Estimated by a model fitted to DFT

YB4 (001)/FeCo (110) was studied in surrogate r²SCAN+rVV10, where its ideal work of separation (W_sep) equals 3.4 J/m2.
NbAs (103)/InTe (111) was studied in surrogate r²SCAN+rVV10, where its ideal work of separation (W_sep) equals 1.2 J/m2.
Within surrogate r²SCAN+rVV10, Na(110) on WB(112) (α-MoB structure) (remark: this method has passed no lab check, and failed one on pairs that react) is found to have a separation work of 1.5 J/m2.
Sb (0001) on Y2Si2O7 (111) (thortveitite structure) was studied in surrogate r²SCAN+rVV10 (remark: this method failed a lab check: a work of adhesion's change between two substrates), where its separation work equals 0.3 J/m2.
La10Si8O3 (10-10)/Nb2GaC (0001) was studied in surrogate r²SCAN+rVV10, where its ideal work of separation (W_sep) equals 3 J/m2.
RuAl (111)/Pd4S (110) was studied in surrogate r²SCAN+rVV10, where its ideal work of separation (W_sep) equals 4.6 J/m2.
NiB (010)/TaTe4 (100) was studied in surrogate r²SCAN+rVV10, where its ideal work of separation (W_sep) equals 1 J/m2.
Zr3AlN (001)/HfN (100) was studied in surrogate r²SCAN+rVV10, where its ideal work of separation (W_sep) equals 2.6 J/m2.
TiSi2 (001) (Cmcm)/cubic C (100) was studied in surrogate r²SCAN+rVV10 (remark: this method failed a lab check: work of separation), where its ideal work of separation (W_sep) equals 4.7 J/m2.
PdCu3 (111)/FeSn (10-10) was studied in surrogate r²SCAN+rVV10, where its ideal work of separation (W_sep) equals 2.6 J/m2.
Within surrogate r²SCAN+rVV10, Mo3Al2C (100)/cubic TaN (100) is found to have an ideal work of separation (W_sep) of 4 J/m2.
Within surrogate r²SCAN+rVV10, Fm-3m CoSi2(111) on P42/mnm NiF2(110) (remark: this method failed a lab check: work of separation) is found to have an ideal work of separation (W_sep) of 1 J/m2.
VB2 (10-11)/KMgF3 (100) was studied in surrogate r²SCAN+rVV10 (remark: this method failed a lab check: work of separation), where its ideal work of separation (W_sep) equals 0.6 J/m2.
TmTl (110)/Sr2SnS4 (100) was studied in surrogate r²SCAN+rVV10 (remark: this method failed a lab check: work of separation), where its ideal work of separation (W_sep) equals 1.5 J/m2.
Within surrogate r²SCAN+rVV10, CoB (110)/TaMoN (001) is found to have an ideal work of separation (W_sep) of 2.4 J/m2.
Within surrogate r²SCAN+rVV10, Na (110)/SrBi2O4 (100) (remark: this method failed a lab check: work of separation) is found to have an ideal work of separation (W_sep) of 0.3 J/m2.
Within surrogate r²SCAN+rVV10, Cs2S (001)/KTbS2 (10-14) is found to have an ideal work of separation (W_sep) of 0.4 J/m2.
CaWO4 (001)/cubic ZnS (100) was studied in surrogate r²SCAN+rVV10, where its ideal work of separation (W_sep) equals 0.9 J/m2.
Within surrogate r²SCAN+rVV10, YPd3 (100)/SrS (100) (remark: this method failed a lab check: work of separation) is found to have an ideal work of separation (W_sep) of 1.6 J/m2.
Ag3PO4 (110)/Ge3N4 (10-10) was studied in surrogate r²SCAN+rVV10, where its ideal work of separation (W_sep) equals 2 J/m2.
Pt2Si (112)/ZrGe2 (021) was studied in surrogate r²SCAN+rVV10, where its ideal work of separation (W_sep) equals 2.3 J/m2.
P63/mmc TaS2(0001) on Pca21 ZrO2(210) was studied in surrogate r²SCAN+rVV10 (remark: this method failed a lab check: work of separation), where its ideal work of separation (W_sep) equals 0.5 J/m2.
Within surrogate r²SCAN+rVV10, Rh (001) on GaN (10−10) (wurtzite structure) (remark: this method failed its lab check) is found to have a separation work of 2.9 J/m2.
BiCuS2 (001)/LaAsTe (001) was studied in surrogate r²SCAN+rVV10, where its ideal work of separation (W_sep) equals 0.7 J/m2.
VNi3 (101)/Ga (111) was studied in surrogate r²SCAN+rVV10, where its ideal work of separation (W_sep) equals 4.1 J/m2.
Cu (111) on V2C (111) (ζ-Fe2N structure) was studied in surrogate r²SCAN+rVV10 (remark: this method has passed no lab check, and failed one on pairs that react), where its separation work equals 3.2 J/m2.
Within surrogate r²SCAN+rVV10, I4/mmm Pt2Si(101) on Pm-3m BaNbO3(110) is found to have an ideal work of separation (W_sep) of 1.5 J/m2.
Within surrogate r²SCAN+rVV10, WB (001)/hexagonal GaN (10-10) (remark: this method failed a lab check: work of separation) is found to have an ideal work of separation (W_sep) of 2.3 J/m2.
Within surrogate r²SCAN+rVV10, Ce (111) on VSi2 (0001) (C40 structure) (remark: this method has passed no lab check, and failed one on pairs that react) is found to have a separation work of 3 J/m2.
Within surrogate r²SCAN+rVV10, P42/mnm TaO2(100) on R-3m LiPb(10-11) is found to have an ideal work of separation (W_sep) of 1.2 J/m2.
WC (11-20)/Nb3Si (110) was studied in surrogate r²SCAN+rVV10, where its ideal work of separation (W_sep) equals 5.6 J/m2.
Within surrogate r²SCAN+rVV10, Er2O2Se (01-11)/CaMoO4 (001) is found to have an ideal work of separation (W_sep) of 0.7 J/m2.